ML-r2SCAN predicts that a (100) slab of BiSbO4 (space group I-4) has a filled surface states above valence top of 0.405 eV.

ML-r2SCAN gives a (11-20) slab of La9Sc3Al20S48 (space group P6_3) a filled surface states above valence top of 0.334 eV.

ML-r2SCAN gives the (110) surface of InAlN2 (space group Pmc21) a filled surface states above valence top of 0.211 eV.

ML-r2SCAN predicts that a (010) slab of Mg2TiS4 (space group Cmmm) has a filled surface states above valence top of 0.172 eV.

ML-r2SCAN+rVV10 gives a (010) slab of GeS2 (space group C2/m) a filled surface states above valence top of 0.266 eV.

ML-r2SCAN predicts that a (10-10) slab of CaGeO3 (space group P321) has a filled surface states above valence top of 0.88 eV.

ML-r2SCAN gives the (21-30) surface of Mg2Hf3O8 (space group P63mc) a filled surface states above valence top of 0.537 eV.

ML-r2SCAN gives a (01-11) slab of Ce2O2Te (space group P-3m1) a filled surface states above valence top of 0.216 eV.

ML-r2SCAN predicts that a (110) slab of BeCN2 (space group I-42d) has a filled surface states above valence top of 0.314 eV.

ML-r2SCAN predicts that the (010) surface of CaZrSi2O7 (space group P21/c) has a filled surface states above valence top of 0.67 eV.

ML-r2SCAN+rVV10 gives a (001) slab of RbCdCl3 (space group Pnma) a filled surface states above valence top of 0.300 eV.

ML-r2SCAN gives the (101) surface of CaBeO2 (space group I-42d) a filled surface states above valence top of 0.287 eV.

ML-r2SCAN predicts that a (110) slab of Bi2Cu2O5 (space group Pbam) has a filled surface states above valence top of 0.179 eV.

ML-r2SCAN+rVV10 predicts that a (100) slab of WO3 (space group Im-3) has a filled surface states above valence top of 0.158 eV.

ML-r2SCAN+rVV10 gives the (210) surface of In3GaAs4 (space group P-43m) a filled surface states above valence top of 0.352 eV.

ML-r2SCAN predicts that a (001) slab of Ni2SnO4 (space group P4_122) has a filled surface states above valence top of 0.343 eV.

ML-r2SCAN predicts that a (110) slab of LiMg4Zn2AlO8 (space group I4/mmm) has a filled surface states above valence top of 0.198 eV.

ML-r2SCAN gives a (111) slab of MgZr2O5 (space group Pbam) a filled surface states above valence top of 0.340 eV.

ML-r2SCAN+rVV10 predicts that a (1-10) slab of C12H10Eu2O16 (space group P-1) has a filled surface states above valence top of 0.176 eV.

ML-r2SCAN gives a (101) slab of Ca2SrWSe6 (space group I4/m) a filled surface states above valence top of 0.249 eV.

ML-r2SCAN gives a (001) slab of CaTa2O6 (space group C2/m) a filled surface states above valence top of 0.170 eV.

ML-r2SCAN predicts that a (11-20) slab of LiCdZn2(BO3)2F (space group P-31c) has a filled surface states above valence top of 0.86 eV.

ML-r2SCAN gives a (001) slab of BaTa2O6 (space group Pmma) a filled surface states above valence top of 0.355 eV.

ML-r2SCAN gives the (010) surface of Lu2Ge2O7 (space group C2/m) a filled surface states above valence top of 0.399 eV.